Rough figures, taken from calculations and perturbed at random.

Here the top of the highest hop in which the guest moves for vacancy-assisted diffusion of substitutional Ga on Mo sites in molybdenum (Mo) is given by approximate DFT (r2SCAN) as about 0.47 eV.
In the approximate hybrid DFT (HSE06) description of vacancy-assisted diffusion of substitutional Si on Al sites in aluminum nitride (AlN) (q = -2), the top of the highest hop in which the guest moves is 3.47 eV.
Within the approximate DFT (r2SCAN) approximation, the top of the highest hop in which the guest moves for vacancy-assisted diffusion of substitutional Mo on Ni sites in nickel (Ni) takes the value about 1.51 eV.
System: Ga migration by the vacancy mechanism in SiC (P63mc, 4H, on Si's site, paired with a vacancy of Si, charge -1, unpaired electrons: 2); functional: approximate DFT (r2SCAN); top of the highest hop in which the guest moves: 3.9 eV.
Note that the approximate hybrid DFT (HSE06) top of the highest hop in which the guest moves for vacancy-assisted diffusion of substitutional Al on Cd sites in cadmium telluride (CdTe) (q = -1) is 1.6 eV.
The short answer is that the approximate hybrid DFT (HSE06) top of the highest hop in which the guest moves for vacancy-assisted diffusion of substitutional F on O sites in rhombohedral LAO (q = +3) (remark: The guest and the vacancy have formal charges of one sign, so they may repel, and be kept together only by the definition) is 0.07 eV.
What does approximate hybrid DFT (HSE06) give for the top of the highest hop in which the guest moves of vacancy-assisted diffusion of substitutional P on As sites in ordered zinc-blende As2GaIn (q = +1)? about 2.26 eV.
System: S migration by the vacancy mechanism in ZrSiO4 (I41/amd, zircon-type, on O's site, paired with a vacancy of O, charge 0) (remark: At the highest saddle the closed shell isn't the lowest electronic state); functional: approximate hybrid DFT (HSE06); top of the highest hop in which the guest moves: 3.52 eV.
Here the top of the highest hop in which the guest moves for vacancy-assisted diffusion of substitutional Zn on Mg sites in magnesia (MgO) (q = -2) (remark: 1 of the search's elastic bands or relaxations gave no result, which could hide a lower path) is given by approximate DFT (r2SCAN) as 1.4 eV.
Next is vacancy-assisted diffusion of substitutional N on O sites in rutile titania (q = +1) (remark: The test that the top is a first-order saddle didn't settle), where approximate hybrid DFT (HSE06) puts the top of the highest hop in which the guest moves at 1.55 eV.
The top of the highest hop in which the guest moves that approximate DFT (r2SCAN) assigns to vacancy-assisted diffusion of substitutional Al on Zr sites in rock-salt zirconium mononitride (remark: The lowest form has the vacancy as far from the guest as the definition allows, so they may repel, and be kept together only by the definition) is 1.97 eV.
The approximate DFT (r2SCAN) prediction for the top of the highest hop in which the guest moves of vacancy-assisted diffusion of substitutional Ni on Ta sites in bcc tantalum metal is about 1.34 eV.
With exchange and correlation described by approximate DFT (r2SCAN), the top of the highest hop in which the guest moves for vacancy-assisted diffusion of substitutional C on O sites in rutile titania (q = 0) (remark: The test that the top is a first-order saddle didn't settle) is 0.98 eV.
